Estimates, from a fitted model

For each compound: ML-estimated average volume per atom [Å³]; ML-estimated Debye temperature [K]; ML-estimated incompressibility [GPa]; ML-estimated ΔH_f [eV atom⁻¹]; ML-estimated highest zone-center phonon frequency [meV]
PrCuSn3 (I4mm) = 23.9, 223, 69, -0.50, 25
PbZr0.5Ti0.5Fe0.009O3 = 13.50, 308, 95, -2.60, 94
POB9 (P21/c) = 8.34, 1190, 195, -0.59, 140
Cs7Sm4N45 = 18.13, 214, 24.9, -0.05, 270
AgCdCl3 = 23.4, 162, 29.2, -1.06, 30
HfAl5Pt3 = 16.12, 307, 170, -0.97, 46
YPd2Ga3 = 17.25, 327, 118, -0.80, 33
NdBCo3 = 12.85, 347, 149, -0.31, 63
TmBS3 = 19.16, 308, 67, -1.41, 110
Ag0.94Sn0.06 = 17.28, 209, 98, 0.00, 20
GdIO = 24.6, 199, 38.1, -2.96, 60
Cs2Nb6PbI18 = 36.0, 118, 18.4, -0.80, 30
K2Cu3P4O12 = 13.79, 337, 34.7, -2.11, 150
AlAsAg4O6 = 13.62, 268, 92, -1.25, 110
Se8H7IO2Mo (P-1) = 19.20, 169, 13.7, -0.35, 260
GeH3Cl (P21/c) = 16.31, 180, 7.6, -0.25, 260